Estimated by a model fitted to DFT

At the ML-r²SCAN+rVV10 level, Ta3B2(100) covered by Ti3InN(110) shows a work per unit area to separate the interface into two free surfaces of 4.57 J m⁻².
At the ML-r²SCAN+rVV10 level, the TiN(001)/scheelite-structured CaMoO4(112) interface (remark: this method failed a lab check: a work of adhesion's change between two substrates) shows a reversible work per unit area to separate the interface into two free surfaces of 0.83 J m⁻².